ML-r²SCAN predicts that La3NiSn (P63/mmc, hexagonal) has a maximum ρλ over the transport axes of 26.6 ×10⁻¹⁶ Ω m².

ML-r²SCAN gives Zr2Sc4Ta8Al4Ga9N9 (Amm2, orthorhombic) a density of states at the Fermi energy of 0.252 per eV per atom.